formula & symmetry & method & result \\
\hline
C2H8N8O6Sr & C2/c & ML-r²SCAN+rVV10 & estimated electronic band gap 3.54 eV \\
Ni (001)/scheelite-structured LiYF4 (101) & - & ML-r²SCAN+rVV10 with HSE06 band edges & n-type Schottky barrier 4.10 eV \\